Read every value below as a machine-learned estimate of what the stated method would give, not as a calculation or measurement. Some random noise has been added.

In estimated DFT-HSE06, the binding energy E_b for neutral pair from neutral constituents (isolated defects minus complex) associated with F on Ge's site next to Mg on Ge's site in zinc-blende SiGe (F-43m, an ordered alloy) is about 2.4 eV.
System: Hf on Si's site next to interstitial Pt in zinc-blende SiGe (F-43m, an ordered alloy); functional: estimated DFT-HSE06; binding energy (neutral pair from neutral constituents, energy released on pairing): about 1.7 eV.
The estimated DFT-HSE06 data give the binding energy (positive if they attract) (between neutral defects) for a pair made of a tungsten atom occupying a silicon lattice site and a niobium atom occupying a germanium lattice site (W_Si–Nb_Ge) in zinc-blende Si0.5Ge0.5 (ordered alloy) as 1.85 eV.
For the Cd_Ge–In_Ge center in diamond-cubic germanium, the binding energy of the complex for neutral pair from neutral constituents (energy released on pairing) at the estimated DFT-HSE06 level of theory is 0.42 eV.
Our estimated DFT-HSE06 estimate of the pairing energy for neutral defects (positive if bound) for a pair made of a substitutional Sn impurity at the Ge site and a substitutional Ca impurity at the Ge site (Sn_Ge–Ca_Ge) in zinc-blende Si0.5Ge0.5 (F-43m, modeled as an ordered alloy) is 0.3 eV.
With estimated DFT-HSE06, the binding energy (positive if they attract) (between neutral defects) for the barium-phosphorus pair (BaGe–PSi) in zinc-blende Si0.5Ge0.5 (compositionally ordered alloy) is about 2.43 eV.
If estimated DFT-HSE06 is used for Ba on a lattice site neighboring Sr on a lattice site in diamond-cubic germanium, the resulting E_b (neutral pair from neutral constituents, energy released on pairing) is about 2.0 eV.
Estimated DFT-HSE06 predicts the interstitial-to-cluster binding energy for an interstitial W atom bound to the dopant-decorated vacancy BiV in diamond-cubic Ge (Fd-3m) (remark: all defects neutral) to be 2.6 eV.
Within estimated DFT-HSE06, the capture energy (drop in energy on adding one neutral interstitial to the neutral cluster) for the Li_i defect held at the S4V cluster in Ge comes to 1.5 eV.
When an interstitial Hf atom held at a vacant site bordered by one Bi in substitutional positions in Ge is treated with estimated DFT-HSE06, the interstitial trapping energy (energy before capture minus energy after, neutral charge states throughout) is 3.31 eV.
This section concerns an interstitial Zr atom held at a vacancy decorated with two B on adjacent substitutional sites in diamond cubic Si (Fd-3m), whose trap binding energy (last interstitial only, all species neutral, positive if trapped) in estimated DFT-HSE06 is 4.6 eV.
The value we adopt for the estimated DFT-HSE06 binding energy (positive if they attract) (between neutral defects) of the tin-zinc pair (SnSi–ZnSi) in zinc-blende Si0.5Ge0.5 (an ordered alloy) is 0.4 eV.
With exchange and correlation described by estimated DFT-HSE06, the interstitial trapping energy for the Au_i defect bound to the dopant-decorated vacancy SV in Si (remark: all defects neutral) is about 4.90 eV.
Question: For the Cl_i defect trapped by a vacancy whose nearest neighbours include three Sb in diamond cubic silicon, what is the incremental binding energy (separate cluster and interstitial minus the combined complex, all neutral) in estimated DFT-HSE06? Answer: 2.2 eV.
Here the pair binding energy (energy cost of separating the pair) for neutral pair from neutral constituents for the Hf–Mg complex (Hf_{Si}–Mg_{Si}) in diamond cubic Si (Fd-3m) is given by estimated DFT-HSE06 as 1.5 eV.
Applied to interstitial copper neighboring a substitutional tantalum impurity at the germanium site (Cuᵢ–Ta_Ge) in zincblende SiGe (an ordered alloy), estimated DFT-HSE06 gives the pairing energy (neutral defects, positive = bound) as 1.4 eV.
